The following values are all machine-learning estimates of the named functional's results, rather than calculations or measurements. Some random noise has been added.

ML-predicted DFT (r2SCAN) dopant segregation energy (best interface site relative to the semiconductor interior, negative if the interface is preferred) for the S-on-Ge substitution at the plane of contact between lithium and germanium(110) (remark: an idealized interface): about -3.96 eV.
Note that the ML-predicted r2SCAN+rVV10 work of separation after relaxation for the niobium(110)/corundum-type alumina(112̄0) interface after the addition of 1.1e15 S atoms per square centimetre (remark: this method failed a lab check: a work of adhesion's change between two substrates) is 0.50 J/m2.
For Cl at an interstitial site bound to the Be4V cluster in diamond cubic Si (Fd-3m), the ML-predicted hybrid DFT (HSE06) capture energy (drop in energy on adding one neutral interstitial to the neutral cluster) is 6.1 eV.
When tin(100) in contact with molybdenum diboride (101̄4) across an interface containing 1/3 ML of S (remark: this method has passed no lab check, and failed one on pairs that react) is treated with ML-predicted r2SCAN+rVV10, the relaxed work of separation (cost per unit area of detaching the film, with the impurity on the more favourable face) is 1.34 J/m2.
System: substitutional In where gold meets SiGe(100) (remark: an idealized interface); functional: ML-predicted DFT (r2SCAN); bulk-to-interface segregation energy: -0.60 eV.
Result for Cu on Zn's site next to interstitial Hf in ZnTe (F-43m), ML-predicted hybrid DFT (HSE06) level, binding energy (positive if they attract) (between neutral defects): about 2.74 eV.
Our ML-predicted hybrid DFT (HSE06) estimate of the association energy (neutral defects, energy cost of separating the pair) for phosphorus replacing nitrogen neighboring rhenium replacing aluminum in AlN (aluminium nitride) is 2.47 eV.
For one Y atom in place of a host Mo atom as a nearest neighbour of Al substituting for Mo in 1L molybdenum disulfide, the neutral complex binding energy at the ML-predicted hybrid DFT (HSE06) level of theory is about 1.02 eV.
For reference, the ML-predicted hybrid DFT (HSE06) binding energy (positive if they attract) (between neutral defects) for V_O–Bi_O in alpha-alumina is about 4.5 eV.
The predicted best-site segregation energy for one Al atom in place of a host Si atom at the boundary between silicon(111) and a film of Pd₅In₃ (relaxed from COD 1539292) (remark: an idealized interface), using ML-predicted DFT (r2SCAN), is -2.12 eV.
